Machine-learning estimates, not calculations

compound  symmetry  case  functional  result
monoclinic HfO2  P21/c  Mo on Hf's site next to interstitial Hf  ML-predicted DFT-HSE06  pairing energy (Mo_Hf^{0} + Hf_i^{3+} → (Mo_Hf-Hf_i)^{3+}, > 0 is attractive) 1.06 eV
c-silicon  -  pair made of a Ni interstitial and a Cu interstitial  ML-DFT-HSE06  pairing energy (neutral defects, > 0 is attractive) 0.18 eV